Predictions of a model fitted to DFT for known or invented materials (not simulated directly).

amorphous Te37Si13Se50 by ML-r2SCAN+D3 (remark: a learned potential made the glass) => energy of formation (E_form) -0.11 eV per atom
Ge25S39Sb7Se19Si10 glass by ML-r2SCAN+D3 (remark: a learned potential made the glass) => energy of formation (E_form) -0.30 eV per atom
Si0.8Ti0.2O2 glass by ML-r2SCAN (remark: a learned potential made the glass) => energy of formation (E_form) -2.94 eV per atom
Sr0.51Y0.3Si0.19O1.34 glass by ML-r2SCAN (remark: a learned potential made the glass) => energy of formation (E_form) -3.29 eV per atom
As21Ga16Ge27Se22Te14 glass by ML-r2SCAN+D3 (remark: a learned potential made the glass) => energy of formation (E_form) -0.13 eV per atom
Te0.8Ge0.2 glass by ML-r2SCAN+D3 (remark: a learned potential made the glass) => energy of formation (E_form) 0.09 eV per atom
Mg0.47Al0.42Ge0.11O1.32 glass by ML-r2SCAN (remark: a learned potential made the glass) => energy of formation (E_form) -2.87 eV per atom
As46Se11Te43 glass by ML-r2SCAN+D3 (remark: a learned potential made the glass) => energy of formation (E_form) 0.10 eV per atom
Ti0.43La0.26Si0.24Ta0.07O1.905 glass by ML-r2SCAN (remark: a learned potential made the glass) => energy of formation (E_form) -3.19 eV per atom
Si0.54Sr0.35Al0.11O1.595 glass by ML-r2SCAN (remark: a learned potential made the glass) => energy of formation (E_form) -3.12 eV per atom
Ge17Se48Si7Te28 glass by ML-r2SCAN+D3 (remark: a learned potential made the glass) => energy of formation (E_form) -0.12 eV per atom
Ti0.59Si0.41OxNy glass (N/(N+O) = 0.39) by ML-r2SCAN (remark: a learned potential made the glass) => energy of formation (E_form) -2.15 eV per atom
Al0.97Mg0.03O1.485 glass by ML-r2SCAN (remark: a learned potential made the glass) => energy of formation (E_form) -3.09 eV per atom
Ti0.61Te0.22Y0.17O1.915 glass by ML-r2SCAN (remark: a learned potential made the glass) => energy of formation (E_form) -2.62 eV per atom
Si0.68Sc0.32OxNy glass (N/(N+O) = 0.1) by ML-r2SCAN (remark: a learned potential made the glass) => energy of formation (E_form) -2.92 eV per atom
amorphous Ge20Sb5S75 by ML-r2SCAN+D3 (remark: a learned potential made the glass) => energy of formation (E_form) -0.16 eV per atom